Predictions of a model fitted to DFT for known or invented materials (not calculations)

Calculations on Rb6UMn4TlCd2Cl22 (space group P-1, #2) with ML-r2SCAN+U (remark: without LO-TO splitting) yield a highest phonon wavenumber at q = 0 (without LO–TO splitting) of 285 cm^-1.
Calculations on Cu3AuFe2O8 (space group R-3m, #166) with ML-r2SCAN+U (remark: without LO-TO splitting) yield a highest phonon wavenumber at q = 0 (without LO–TO splitting) of 626 cm^-1.
With ML-r²SCAN, we obtain for Sc3Ti2GaB6As2O2 (space group C2) (remark: without LO-TO splitting) a highest phonon wavenumber at q = 0 (without LO–TO splitting) of 879 cm^-1.
Calculations on ordered Na2ZnSn0.75Ge0.25S4 (space group Pmmn, #59) with ML-HSE (remark: without LO-TO splitting) yield a highest phonon wavenumber at q = 0 (without LO–TO splitting) of 412 cm^-1.
Calculations on Mg3NiTe2O12 (space group P42/mnm, #136) with ML-r2SCAN+U (remark: without LO-TO splitting) yield a highest phonon wavenumber at q = 0 (without LO–TO splitting) of 815 cm^-1.
Calculations on BaV2SiS8 (space group P-3, #147) with ML-r²SCAN (remark: without LO-TO splitting) yield a highest phonon wavenumber at q = 0 (without LO–TO splitting) of 536 cm^-1.
With ML-r²SCAN, we obtain for germanium diarsenide (space group P63/mmc, #194) (remark: without LO-TO splitting) a highest phonon wavenumber at q = 0 (without LO–TO splitting) of 286 cm^-1.
With ML-r2SCAN+U+rVV10, we obtain for VCo3Cu4Sb6Cl6O13 (space group P-1, #2) (remark: without LO-TO splitting) a highest phonon wavenumber at q = 0 (without LO–TO splitting) of 754 cm^-1.
With ML-r²SCAN, we obtain for manganese monoselenide (space group P63/mmc, #194) (remark: without LO-TO splitting) a highest phonon wavenumber at q = 0 (without LO–TO splitting) of 210 cm^-1.
With ML-r²SCAN, we obtain for NaScO2 (space group C2/c, #15) (remark: without LO-TO splitting) a highest phonon wavenumber at q = 0 (without LO–TO splitting) of 577 cm^-1.
Calculations on Pb(CO3)2 (space group Pa-3, #205) with ML-r²SCAN (remark: without LO-TO splitting) yield a highest phonon wavenumber at q = 0 (without LO–TO splitting) of 1615 cm^-1.
Calculations on KCoU2S4 (space group Cmcm) with ML-r²SCAN (remark: without LO-TO splitting) yield a highest phonon wavenumber at q = 0 (without LO–TO splitting) of 329 cm^-1.
With ML-r2SCAN+U, we obtain for NiCr7O12 (space group R3c, #161) (remark: without LO-TO splitting) a highest phonon wavenumber at q = 0 (without LO–TO splitting) of 690 cm^-1.
With ML-r²SCAN, we obtain for Mg3FeInN4 (space group C2221, #20) (remark: without LO-TO splitting) a highest phonon wavenumber at q = 0 (without LO–TO splitting) of 687 cm^-1.
Calculations on K2Na2LiIn5O10 (space group P-1) with ML-PBEsol+U (remark: without LO-TO splitting) yield a highest phonon wavenumber at q = 0 (without LO–TO splitting) of 572 cm^-1.
With ML-PBEsol+U, we obtain for Fe2W3O12 (space group R-3, #148) (remark: without LO-TO splitting) a highest phonon wavenumber at q = 0 (without LO–TO splitting) of 1026 cm^-1.
With ML-r²SCAN, we obtain for CdPtO3 (space group Pnma, #62) (remark: without LO-TO splitting) a highest phonon wavenumber at q = 0 (without LO–TO splitting) of 665 cm^-1.
With ML-PBE0, we obtain for AcTiNbO6 (space group P21/m, #11) (remark: without LO-TO splitting) a highest phonon wavenumber at q = 0 (without LO–TO splitting) of 851 cm^-1.
Calculations on RbBa2Os3O12 (space group R-3m, #166) with ML-r²SCAN (remark: without LO-TO splitting) yield a highest phonon wavenumber at q = 0 (without LO–TO splitting) of 802 cm^-1.
With ML-HSE, we obtain for calcium pyrovanadate (space group P-1, #2) (remark: without LO-TO splitting) a highest phonon wavenumber at q = 0 (without LO–TO splitting) of 975 cm^-1.
With ML-r²SCAN, we obtain for Hf3Sn7O20 (space group P2/m) (remark: without LO-TO splitting) a highest phonon wavenumber at q = 0 (without LO–TO splitting) of 790 cm^-1.
Calculations on Ag2SiS3 (space group Cmc21, #36) with ML-r2SCAN+rVV10 (remark: without LO-TO splitting) yield a highest phonon wavenumber at q = 0 (without LO–TO splitting) of 567 cm^-1.
With ML-r2SCAN+U, we obtain for CaVSiO5 (space group C2/c) (remark: without LO-TO splitting) a highest phonon wavenumber at q = 0 (without LO–TO splitting) of 977 cm^-1.
Calculations on Er2Mg(SO4)2(TeO3)2 (space group P-1) with ML-r²SCAN (remark: without LO-TO splitting) yield a highest phonon wavenumber at q = 0 (without LO–TO splitting) of 1185 cm^-1.